Surrogate-model predictions for real and hypothetical materials (not simulated directly):

[ML-HSE06] K3GaP2(101) (C2/c, no. 15), from the bulk band edges: ionization energy = 3.0 eV
[ML-r²SCAN+rVV10] C6H2Br3OGd(001) (C2/c, no. 15), from the bulk band edges: ionization energy = 6.4 eV
[ML-HSE06] BeB2W5O13(10-10) (P63/mmc, no. 194), from the bulk band edges: ionization energy = 6.0 eV
[ML-r²SCAN+U] Ra3Gd2O6(001) (I4/mmm, no. 139), from the bulk band edges: ionization energy = 4.1 eV